These notes report only estimates from a machine-learned model of what the named methods would give, not calculations or measurements. Some random noise has been added.

For a system consisting of Os(0001) on PdCoO2(01-12) with 4.4 atoms of C per square nanometre where the two meet (remark: this method has passed no lab check, and failed one on pairs that react), the surrogate r²SCAN+rVV10 work of separation (relaxed, with the impurity staying on whichever surface gives the lower energy) is 2.09 J m-2.
Estimated work of adhesion (energy per area to part the interface into relaxed surfaces, leaving the impurity where the energy is lower) for the CoAl(110)/baddeleyite-structured ZrO2(-111) stack with 1.4e15 atoms/cm² of F between the layers (remark: not checked against measurements) (surrogate r²SCAN): 0.5 J m-2.
Checked the surrogate r²SCAN+rVV10 work of separation (relaxed, with the impurity staying on whichever surface gives the lower energy) for LaScO3(001) coated with Au(111), with an amount of B equivalent to 0.30 ML at the boundary (remark: this method failed a lab check: a work of adhesion's change between two substrates) and got about 1.57 J m-2.
Our surrogate r²SCAN estimate of the relaxed separation work for the Al(111)/Ti-terminated TiB2(0001) boundary decorated with a sheet density of 5.4e14 B atoms per cm² (remark: not checked against measurements) is 3.3 J m-2.
In surrogate r²SCAN, the relaxed film-substrate work of separation associated with AgMg(110) on TiSi-terminated Ti5Si3(10-11) with 8.2 atoms/nm² of P trapped beneath the film (remark: not checked against measurements) is 1.1 J m-2.
Surrogate r²SCAN+rVV10 | W(110) on CaZrO3(001) with 7.6 atoms of S per square nanometre trapped beneath the film (remark: this method failed a lab check: a work of adhesion's change between two substrates) | work of separation (relaxed, with the impurity staying on whichever surface gives the lower energy) | about 0.6 J m-2
Using surrogate r²SCAN, we find that the interfacial work of separation (both surfaces relaxed, impurity retained by the one that binds it more strongly) for Ag(001) bonded to MoB2(10-14) with an amount of B equivalent to 0.89 ML in between (remark: not checked against measurements) is 1.8 J m-2.
For reference, the surrogate r²SCAN impurity-modified work of separation for In(101) bonded to VSi-terminated V3Si(001) with F at 0.75 monolayer coverage in between (remark: not checked against measurements) is about 0.4 J m-2.
The relaxed work of adhesion for the Sc(0001)/MgAl2O4(001) stack with H at 13.1 atoms per nm² between the layers (remark: this method failed a lab check: a work of adhesion's change between two substrates), according to surrogate r²SCAN+rVV10, is 1.0 J m-2.
